* Ba$_2$TeO$_5$ [Fmm2, No. 42]: ML-r²SCAN formation energy -2.3 eV atom⁻¹
* P6/mmm SrAg5(11-21) on Fd-3m ZnGa2O4(110): ML-r2SCAN+rVV10 with HSE06 band edges (remark: this method failed a lab check) n-type SBH 0.8 eV
* Cd15PdTe15 [Pmn21], (010) surface: ML-r²SCAN ionization energy 5.1 eV
* melt-quenched amorphous Ta$_{17.4}$Y$_{6.8}$Al$_{4.5}$Zr$_{3.6}$O$_{67.7}$: ML-r2SCAN with HSE06's shift (remark: a learned potential made the glass; this method failed a lab check) estimated Tauc band gap 4.9 eV
* HfMg$_2$Ti$_2$B$_{23}$C$_{19}$N$_{27}$ [R3m, No. 160]: ML-r²SCAN bulk modulus B$_0$ 228 GPa
* Ba2Sr3O5 [P-3m1], (10-12) surface, from the bulk band edges: ML-r²SCAN ionization energy 3.6 eV
* Th$_5$Tc$_3$(10$\bar{1}$2) surface [P6$_3$/mcm, No. 193]: ML-r2SCAN+rVV10 surface energy 1.3 J/m^2
* barium on top of InGaP$_2$ (001): ML-r²SCAN interface energy -2.2 J/m^2
* Rb$_7$NbCrO$_7$F$_4$ [Pc, No. 7]: ML-HSE estimated energy band gap 3.6 eV
* zinc metaborate [P4/mmm, tetragonal]: ML-r²SCAN (remark: without LO-TO splitting) maximum zone-center phonon frequency (no LO-TO splitting) 1137 cm-1
* Pm-3m LaAlO3(110) on P42/nmc ZrO2(101), fit 2: ML-r2SCAN+rVV10 (remark: this method failed a lab check) work of separation per unit area 2.2 J/m^2
* KFeBP2O8(OH) [P21/c]: ML-r2SCAN+U and HSE06 total (electronic + ionic) dielectric constant 7
* rock-salt magnesium oxide (100) contacted by tetragonal Ti$_5$Se$_4$ (110): ML-r2SCAN+rVV10 with HSE06 band edges (remark: this method failed a lab check) n-type SBH 2.8 eV
* P21/c BaO2H2(10-1) on Ia-3 In2O3(110): ML-r2SCAN+rVV10 (remark: this method failed a lab check) work of separation per unit area 1.4 J/m^2
* monoclinic boron carbide (010) contacted by hexagonal nickel antimonide (10$\bar{1}$1): ML-r2SCAN+rVV10 with HSE06 band edges (remark: this method failed a lab check) n-type SBH 2.4 eV
* melt-quenched amorphous La$_{22.3}$Y$_{12.1}$Ti$_{4.7}$O$_{60.9}$: an ML model of a learned potential specific mass 5.4 g/cm3
* Ga$_3$Ir$_5$Ru$_3$Pt$_2$ [P$\bar{1}$, No. 2]: ML-r²SCAN estimated energy band gap 0.0 eV
* single-layer arsenene on a scandium (0001) electrode: ML-r2SCAN+rVV10 unrelaxed work of separation W$_{sep}$ 4.7 J/m^2
* LuSi on F-terminated diamond(001): ML-r2SCAN with HSE06 band edges (remark: this method failed a lab check) n-type SBH 0.5 eV
* SrRh$_3$ZnGa [P$\bar{6}$m2, No. 187]: ML-r²SCAN estimated energy band gap 0.0 eV
* thallium (0001)/rhombohedral oxyfluoride-structured yttrium oxyfluoride (0001) interface: ML-r2SCAN+rVV10 with HSE06 band edges n-type SBH 2.4 eV
* ReB$_4$Ir$_3$(0001) surface [P$\bar{6}$m2, No. 187]: ML-r²SCAN vacuum work function 5.0 eV
* NaOCN(100) surface [Pbcm, No. 57]: ML-r²SCAN surface energy 0.2 J/m^2
* MgCd$_2$Te$_3$ [Cc, No. 9], nickel incorporated on the magnesium sublattice: ML-HSE (remark: further charges may be stable) acceptor ionization energy (−1/0) 1.4 eV
* strontium on top of β-Ga$_2$O$_3$ (010): ML-r²SCAN interface energy -3.2 J/m^2
* amorphous SiO2/HfO2 with an oxide layer of 50% In and 50% Sn: ML-r²SCAN (remark: a learned potential made the glass; this method failed a lab check; the HfO2 is largely crystalline) V$_{th}$ shift -0.08 V
* Ag5BiF8 [I-4], (120) surface: ML-r²SCAN surface energy 0.4 J/m^2
* Li4Ba3As4 [Pm]: ML-r²SCAN r2SCAN-calculated ε$_{inf}$ 9
* LiBaAs [P-6m2], Nb on As's site, in the growth that favours it most: ML-r2SCAN+rVV10 with HSE06 band edges (remark: further charges may be stable) formation energy for E$_F$ in the middle of the band gap 2.7 eV
* cubic lithium telluride (111) contacted by orthorhombic platinum silicide (011): ML-r2SCAN+rVV10 with HSE06 band edges (remark: this method failed a lab check) n-type SBH 1.6 eV
* MgTe$_2$ [Pbca, No. 61], boron interstitial defect: an ML model of the study of a defect (r2SCAN+rVV10, against HSE06's band edges) (remark: further charges may be stable) defect formation energy E$_f$ (E$_F$ at midgap, most favorable chemical potentials) 3.3 eV
* Pm-3m HoTl(100) on C2/c Nb2O5(100): ML-r2SCAN+rVV10 with HSE06 band edges (remark: this method failed a lab check; 4f levels left out) n-type SBH 0.3 eV